Machine-learning estimates, not calculations

AlP(111)A on top of MgTe(10-10) by surrogate r2SCAN+rVV10 -> work of separation 0.6 J/m²
Ni3N(11-21) on top of NbAu2(11-20) by surrogate r2SCAN+rVV10 -> work of separation 3.9 J/m²
LaGa2(10-11) on top of TaGe2(10-10) by surrogate r2SCAN+rVV10 -> work of separation 2.3 J/m²
Cu2SnTe3(010) on top of YPt3(100) by surrogate r2SCAN+rVV10 -> work of separation 2.3 J/m²
Pd5B2(100) on top of ZrSe3(001) by surrogate r2SCAN+rVV10 (remark: this method failed a lab check: work of separation) -> work of separation 1.3 J/m²
LaRh2(110) on top of BaTe3(001) by surrogate r2SCAN+rVV10 (remark: this method failed a lab check: work of separation) -> work of separation 2 J/m²
Mg2Si(110) on top of tetragonal HfO2(100) by surrogate r2SCAN+rVV10 -> work of separation 1.5 J/m²
Pnma PtSi(101) on P4/mbm Ta3B2(100) by surrogate r2SCAN+rVV10 -> work of separation 3.9 J/m²
wolframite-structured InTaO4(010) with a Pd(001) overlayer by surrogate r2SCAN+rVV10 (remark: this method failed a lab check: a work of adhesion's change between two substrates) -> work of separation 1.5 J/m²
BaNbO3(110) on top of FePt(101) by surrogate r2SCAN+rVV10 -> work of separation 1.3 J/m²
RuAl(110) on TiSi2(010) (C54 structure) by surrogate r2SCAN+rVV10 (remark: this method has passed no lab check, and failed one on pairs that react) -> work of separation 4.3 J/m²
anti-anatase-structured Mo2N(101) with a Ce(001) overlayer by surrogate r2SCAN+rVV10 (remark: this method has passed no lab check, and failed one on pairs that react) -> work of separation 3.8 J/m²
In(101) on top of NaCl(110) by surrogate r2SCAN+rVV10 (remark: this method failed a lab check: work of separation) -> work of separation 0.3 J/m²
YGe3(010) on top of Cr3C2(100) by surrogate r2SCAN+rVV10 -> work of separation 3.8 J/m²
Zr(10-11) on top of LaMg2(111) by surrogate r2SCAN+rVV10 -> work of separation 2.3 J/m²
HfIr3(100) on top of KTaO3(100) by surrogate r2SCAN+rVV10 (remark: this method failed a lab check: work of separation) -> work of separation 1.1 J/m²
Pm-3m PaIr3(100) on Pnma Pd3B(001) by surrogate r2SCAN+rVV10 -> work of separation 3.6 J/m²
Zr(0001) on top of AlF3(0001) by surrogate r2SCAN+rVV10 (remark: this method failed a lab check: work of separation) -> work of separation 1.6 J/m²
P-3m1 SrZn2As2(0001) on F-43m ZnTe(111)A by surrogate r2SCAN+rVV10 -> work of separation 0.7 J/m²
Be(0001) on top of ZnGa2O4(100) by surrogate r2SCAN+rVV10 (remark: this method failed a lab check: work of separation) -> work of separation 2.7 J/m²
PdSb2(100) on top of CuMnAs(100) by surrogate r2SCAN+rVV10 -> work of separation 1.5 J/m²
Fm-3m Co2MnAl(111) on Fm-3m Pt(111) by surrogate r2SCAN+rVV10 -> work of separation 5 J/m²
Pd(100) on top of Co2Al9(001) by surrogate r2SCAN+rVV10 -> work of separation 4.9 J/m²
NiTe2(0001) on top of MgAl2C2(0001) by surrogate r2SCAN+rVV10 (remark: this method failed a lab check: work of separation) -> work of separation 0.8 J/m²
BeTe(110) on top of CdCl2(0001) by surrogate r2SCAN+rVV10 -> work of separation 0.2 J/m²
Im-3m Li(110) on Fm-3m Rb2S(110) by surrogate r2SCAN+rVV10 (remark: this method failed a lab check: work of separation) -> work of separation 0.5 J/m²
molybdenum disilicide-structured MoSi2(110) with a RuAl(110) overlayer by surrogate r2SCAN+rVV10 (remark: this method has passed no lab check, and failed one on pairs that react) -> work of separation 4.5 J/m²
LaMg3(100) on top of Fe3O4(100) by surrogate r2SCAN+rVV10 -> work of separation 2.2 J/m²
BaAu2O4(112) on top of InSb(110) by surrogate r2SCAN+rVV10 -> work of separation 2.2 J/m²
Ir(100) on top of TiO2(112) (I4_1/amd) by surrogate r2SCAN+rVV10 (remark: this method failed a lab check: work of separation) -> work of separation 1.7 J/m²
Ca2Si(100) on top of Cr2O3(0001) by surrogate r2SCAN+rVV10 -> work of separation 2.9 J/m²
La2Si2O7(001) on top of Si3Ge(210) [diamond structure (310)] by surrogate r2SCAN+rVV10 -> work of separation 1.5 J/m²